At the ML-r2SCAN+rVV10 level, amorphous Zn-Zr-In-O (cation ratio Zn:Zr:In = 75:22:3) (remark: a learned potential made the glass) shows a ρ of 5.57 g/cc. At the ML-r2SCAN+rVV10 level, amorphous Sn49Sb33Zr18 oxide (remark: a learned potential made the glass) shows a ρ of 6.07 g/cc. According to ML-r2SCAN+rVV10, amorphous In-Ti-W-O (cation ratio In:Ti:W = 58:35:7) (remark: a learned potential made the glass) has a ρ of 6.00 g/cc. At the ML-r2SCAN+rVV10 level, amorphous Sn50In26Ge24 oxide (remark: a learned potential made the glass) shows a ρ of 6.18 g/cc. According to ML-r2SCAN+rVV10, amorphous tantalum-germanium-selenium (21 at.% Ta, 36 at.% Ge and 43 at.% Se) (remark: a learned potential made the glass) has a ρ of 6.67 g/cc. According to ML-r2SCAN, amorphous tantalum-palladium-germanium-boron (60 at.% Ta, 5 at.% Pd, 25 at.% Ge and 10 at.% B) (remark: a learned potential made the glass) has a ρ of 13.61 g/cc. According to ML-r2SCAN+rVV10, amorphous P77La23 oxide (remark: a learned potential made the glass) has a ρ of 3.41 g/cc. At the ML-r2SCAN+rVV10 level, amorphous germanium-arsenic-phosphorus (19 at.% Ge, 28 at.% As and 53 at.% P) (remark: a learned potential made the glass) shows a ρ of 3.67 g/cc. At the ML-r2SCAN+rVV10 level, amorphous Zr56Hf29La15 oxide (remark: a learned potential made the glass) shows a ρ of 6.74 g/cc. According to ML-r2SCAN+rVV10, amorphous Ge-Nb-Zr-Hf-O (cation ratio Ge:Nb:Zr:Hf = 48:23:15:14) (remark: a learned potential made the glass) has a ρ of 4.87 g/cc. At the ML-r2SCAN+rVV10 level, amorphous IGTO (In:Sn:Ga = 73:18:9) (remark: a learned potential made the glass) shows a ρ of 6.72 g/cc. According to ML-r2SCAN+rVV10, amorphous Mg-doped SiO2 (12 cation % Mg) (remark: a learned potential made the glass) has a ρ of 2.31 g/cc. According to ML-r2SCAN+rVV10, amorphous Y-doped ZrO2 (20 cation % Y) (remark: a learned potential made the glass) has a ρ of 5.46 g/cc. According to ML-r2SCAN+rVV10, amorphous Al34Si28Ba20Ca18 oxynitride with 38% N (remark: a learned potential made the glass) has a ρ of 3.66 g/cc. According to ML-r2SCAN, amorphous calcium-iron-titanium (83 at.% Ca, 9 at.% Fe and 8 at.% Ti) (remark: a learned potential made the glass) has a ρ of 2.05 g/cc. At the ML-r2SCAN level, amorphous iron-tungsten-nickel-boron (65 at.% Fe, 13 at.% W, 11 at.% Ni and 11 at.% B) (remark: a learned potential made the glass) shows a ρ of 9.72 g/cc. At the ML-r2SCAN+rVV10 level, amorphous Si25.7Al12Sr3.7O29.3N29.3 (remark: a learned potential made the glass) shows a ρ of 3.07 g/cc. According to ML-r2SCAN, amorphous Fe63P18Ti19 (remark: a learned potential made the glass) has a ρ of 6.51 g/cc. At the ML-r2SCAN+rVV10 level, amorphous In38Zn37Sn25 oxide (remark: a learned potential made the glass) shows a ρ of 6.46 g/cc. According to ML-r2SCAN+rVV10, amorphous Ge61Sb9Te30 (remark: a learned potential made the glass) has a ρ of 5.49 g/cc. According to ML-r2SCAN+rVV10, amorphous Zn-doped P2O5 (23 cation % Zn) (remark: a learned potential made the glass) has a ρ of 2.85 g/cc. At the ML-r2SCAN+rVV10 level, amorphous Zr/Al-doped SiO2 (18 cation % Zr and 5 cation % Al) (remark: a learned potential made the glass) shows a ρ of 2.71 g/cc. According to ML-r2SCAN+rVV10, amorphous Ti55Y37Al8 oxynitride with 47% N (remark: a learned potential made the glass) has a ρ of 4.52 g/cc. At the ML-r2SCAN+rVV10 level, amorphous silicon-tellurium-sulfur (12 at.% Si, 58 at.% Te and 30 at.% S) (remark: a learned potential made the glass) shows a ρ of 4.41 g/cc. At the ML-r2SCAN+rVV10 level, amorphous Sn-Zn-Si-O (cation ratio Sn:Zn:Si = 41:41:18) (remark: a learned potential made the glass) shows a ρ of 5.47 g/cc. At the ML-r2SCAN+rVV10 level, amorphous Mg42Al30B17Mo11 oxide (remark: a learned potential made the glass) shows a ρ of 3.37 g/cc. At the ML-r2SCAN+rVV10 level, amorphous zirconium-tellurium-selenium (6 at.% Zr, 76 at.% Te and 18 at.% Se) (remark: a learned potential made the glass) shows a ρ of 5.48 g/cc. According to ML-r2SCAN+rVV10, amorphous Ta77Zr23 oxide (remark: a learned potential made the glass) has a ρ of 7.19 g/cc. According to ML-r2SCAN+rVV10, amorphous La24.5Ti15.6O43.7N16.2 (remark: a learned potential made the glass) has a ρ of 5.55 g/cc. At the ML-r2SCAN+rVV10 level, amorphous germanium-tellurium-sulfur (8 at.% Ge, 72 at.% Te and 20 at.% S) (remark: a learned potential made the glass) shows a ρ of 5.08 g/cc. At the ML-r2SCAN+rVV10 level, amorphous Pb-Al-O (cation ratio Pb:Al = 70:30) (remark: a learned potential made the glass) shows a ρ of 7.12 g/cc. According to ML-r2SCAN+rVV10, amorphous indium-germanium-selenium (19 at.% In, 42 at.% Ge and 39 at.% Se) (remark: a learned potential made the glass) has a ρ of 5.31 g/cc.